Output of a DFT surrogate:

amorphous In0.54Al0.32Si0.14O1.57 | ML-DFT (r2SCAN) (remark: a learned potential made the glass) | low-frequency dielectric constant 11.7
amorphous SiBAlBaOxNy (Si:B:Al:Ba = 80:10:6:4, O:N = 79:21) | ML-DFT (r2SCAN) (remark: a learned potential made the glass) | low-frequency dielectric constant 5.22